Calculated results with some random noise added

Q: What does approximate HSE06 give for a vacant O site next to Mg on the Al site in α-aluminum oxide (space group R-3c, No. 167)?
A: The Eb (Mg_Al⁻¹ + Va_O⁺² -> (Mg_Al-Va_O)⁺¹, positive if bound) is 0.87 eV.

Q: What does approximate HSE06 give for Li on Al's site next to Y on Al's site in wurtzite AlN (space group P63mc)?
A: The Eb (neutral pair from neutral constituents, positive if bound) is 0.54 eV.

Q: What does approximate HSE06 give for Ge on the Y site next to Al on the Y site in C-type yttria (remark: the host may rearrange around Al_Y–Ge_Y(+3))?
A: The Eb (Al_Y⁺² + Ge_Y⁺¹ -> (Al_Y-Ge_Y)⁺³, positive if bound) is 0.04 eV.

Task: estimate the approximate HSE06 result for S on O's site next to Y on Hf's site in monoclinic HfO2 (space group P21/c) (remark: a level of S_O–Y_Hf may be missing).
Answer: Eb (neutral pair from neutral constituents, positive if bound) 1.6 eV

Q: What does approximate HSE06 give for Ca on Ga's site next to Ca on Ga's site in wurtzite GaN (space group P63mc)?
A: The Eb (neutral pair from neutral constituents, positive if bound) is 0.27 eV.

Task: estimate the approximate HSE06 result for interstitial H next to antisite As on the B sublattice in cubic boron arsenide (space group F-43m, No. 216).
Answer: Eb (As_B⁺¹ + H_i⁰ -> (As_B-H_i)⁺¹, positive if bound) 1.98 eV

Q: What does approximate HSE06 give for Al on In's site next to Mg on In's site in bixbyite In2O3 (space group Ia-3) (remark: the host may rearrange around Al_In–Mg_In(+2); the host may rearrange around Mg_In(+1))?
A: The Eb (Al_In⁺¹ + Mg_In⁺¹ -> (Al_In-Mg_In)⁺², positive if bound) is -0.05 eV.

Task: estimate the approximate HSE06 result for interstitial H next to N on the As site in ZB gallium arsenide.
Answer: Eb (N_As⁰ + H_i⁺¹ + e⁻ -> (N_As-H_i)⁰, positive if bound) 1.78 eV

Task: estimate the approximate HSE06 result for interstitial Cr next to substitutional Al in diamond cubic silicon.
Answer: Eb (neutral pair from neutral constituents, positive if bound) 2.12 eV

Q: What does approximate HSE06 give for N on the O site next to Ca on the Zr site in monoclinic zirconium dioxide (remark: the host may rearrange around Ca_Zr(0); the host may rearrange around N_O(+3))?
A: The Eb (Ca_Zr⁰ + N_O⁺³ -> (Ca_Zr-N_O)⁺³, positive if bound) is 2.95 eV.

Q: What does approximate HSE06 give for vanadium on the Si site next to Be on the Si site in 4H-silicon carbide?
A: The Eb (Be_Si⁻¹ + vanadium_Si⁺¹ -> (Be_Si-vanadium_Si)⁰, positive if bound) is 1 eV.

Q: What does approximate HSE06 give for F on the O site next to F on the O site in quartz-type germania?
A: The Eb (neutral pair from neutral constituents, positive if bound) is 2.79 eV.

Task: estimate the approximate HSE06 result for Sc on Hf's site next to W on Hf's site in HfZrO4 (space group Pc) (an ordered alloy).
Answer: Eb (Sc_Hf⁻¹ + W_Hf⁰ -> (Sc_Hf-W_Hf)⁻¹, positive if bound) -0.52 eV

Task: estimate the approximate HSE06 result for interstitial Li next to substitutional Sn in alpha-germanium.
Answer: Eb (Fermi energy at mid-gap, positive if bound) 0.15 eV

Q: What does approximate HSE06 give for interstitial K next to Al on the Si site in α-quartz silica (space group P3221, No. 154)?
A: The Eb (Al_Si⁻¹ + K_i⁺¹ -> (Al_Si-K_i)⁰, positive if bound) is 0.44 eV.

Q: What does approximate HSE06 give for Al on B's site next to B on N's site in h-BN (space group P63/mmc) (remark: Al_B–B_N(+4) may not be converged; B_N(+1) may not be converged)?
A: The Eb (Fermi energy at the valence band edge, positive if bound) is 3.53 eV.